Cs2TlMnICl5 (space group P4/mmm) by ML-r2SCAN+rVV10 => spin polarisation of current 60 %